Neural-network predictions

LiGeF5 (C2/c) by ML-r²SCAN => vibrational free energy F_vib at T = 50 K 63 meV/atom
CsPa2In3H3Br10 (Fddd) by ML-r2SCAN+rVV10 => electron density-of-states effective mass 10 m_0
WNi5Ga4 (P4/mmm) by ML-r²SCAN => P(EF) -3 %
BaSr3MgTe5 (Cmc21) by ML-r2SCAN+rVV10 and r2SCAN => m* (hole polaron) 1.0 m_0